{"compound": "(21-32)-oriented AsTc surface", "space_group": "P-3m1", "method": "ML-r2SCAN+rVV10", "specific surface energy [J/m^2]": 1.40}
{"compound": "amorphous SiO2/HfO2 with an oxide layer of 75% Tb and 25% Ca", "method": "ML-r2SCAN", "remark": "a learned potential made the glass; this method failed a lab check; the HfO2 is largely crystalline", "threshold voltage shift ΔV_th [V]": -0.559}
{"compound": "La2GeSi", "space_group": "C2/m", "method": "ML-r2SCAN", "remark": "without LO-TO splitting", "ω_max(Γ) [cm^-1]": 295}
{"compound": "HfAlLaCaO6", "space_group": "R3", "method": "ML-r2SCAN", "remark": "without LO-TO splitting", "ω_max(Γ) [cm^-1]": 785}
{"compound": "Re2B6W", "space_group": "Pmm2", "method": "ML-r2SCAN", "room-temperature resistivity [uOhm cm]": 12.4}
{"compound": "NbYHg2O6", "space_group": "C2/c", "method": "ML-r2SCAN", "hole effective mass [m_0]": 2.62}
{"compound": "SnAl2ZnAs4", "space_group": "C2/c", "system": "interstitial indium (In_i)", "method": "an ML model of the study of a defect (r2SCAN+rVV10, against HSE06's band edges)", "remark": "further charges may be stable", "formation energy of the defect with the Fermi level at mid-gap, under growth conditions that favour it [eV]": 3.09}
{"compound": "MgGe2O5", "space_group": "P-1", "system": "nickel incorporated on the magnesium sublattice (Ni_Mg)", "method": "ML-HSE06", "remark": "further charges may be stable", "E(−/0) - E_VBM [eV]": 4.51}
{"compound": "niobium(110)/zircon-structured yttrium phosphate (100)", "method": "ML-r2SCAN+rVV10 with HSE06 band edges", "Schottky barrier height for electrons [eV]": 3.07}
{"compound": "bismuth(0001)/zirconia(210) (polar orthorhombic hafnia type)", "method": "ML-r2SCAN+rVV10", "remark": "this method failed a lab check", "work of interfacial separation per unit area [J/m^2]": 0.48}
{"compound": "(110)-oriented BaGeAs2 surface", "space_group": "I-42d", "method": "ML-r2SCAN+rVV10", "valence band maximum below the vacuum level [eV]": 3.76}
{"compound": "Ga2Al4Eu3Te12", "space_group": "Cmmm", "system": "aluminum antisite on the tellurium site (Al_Te), in the growth that favours it most", "method": "ML-r2SCAN+rVV10 with HSE06 band edges", "remark": "further charges may be stable", "formation energy with the Fermi level at midgap [eV]": 2.83}
{"compound": "(001)-oriented Ga16Co3Dy4 surface", "space_group": "P4/mmm", "method": "ML-r2SCAN", "specific surface energy [J/m^2]": 1.28}
{"compound": "gallium nitride (0001)/Zr5Si3 interface", "method": "ML-r2SCAN with HSE06 band edges", "remark": "this method failed a lab check", "Schottky barrier height for electrons [eV]": 0.41}
{"compound": "β-Al1.25In0.5Ga0.25O3/β-Al0.25In0.5Ga1.25O3 on β-Al1.5In0.5O3(−201)", "method": "an ML model of a dielectric-dependent hybrid with spin–orbit coupling", "remark": "this method failed a lab check", "conduction band offset ΔE_c (positive if lower in β-Al1.25In0.5Ga0.25O3) [eV]": -0.64}
{"compound": "YCuS2(100) with a gold(111) overlayer, coincidence cell 2", "method": "ML-r2SCAN+rVV10 with HSE06 band edges", "remark": "this method failed a lab check", "Schottky barrier height for electrons [eV]": 1.15}